A fitted model's guesses for possibly hypothetical materials (not simulated directly)

formula & space group & functional & remark & maximum zone-center phonon frequency (no LO-TO splitting) [cm⁻¹] \\
\hline
AuNiRhTi & F$\bar{4}$3m, No. 216 & ML-r2SCAN & without LO-TO splitting & 229 \\
Na7Al3CuSi14B7O48 & C2/c & ML-r2SCAN & without LO-TO splitting & 1331 \\